These calculated values have been blurred a little, so none is exact

| compound | symmetry | system | theory | remark | pairing energy for neutral pair from neutral constituents (energy cost of separating the pair) [eV] |
|---|---|---|---|---|---|
| monoclinic HfO2 | P21/c, no. 14 | Si(Hf)-F(i) complex | approximate HSE | the host may rearrange around Si_Hf–F_i(0); Si_Hf–F_i can rearrange into a lower defect; the host may rearrange around F_i(0); F_i can rearrange into a lower defect | 1 |